Machine-learning estimates, not calculations

crystal & method & remark & ideal work of separation [J m-2] \\
\hline
P63/mmc Tc(10-11) on Cmc21 Cs2S3(110) & ML-estimated r2SCAN+rVV10 & this method failed a lab check: work of separation & 1.24 \\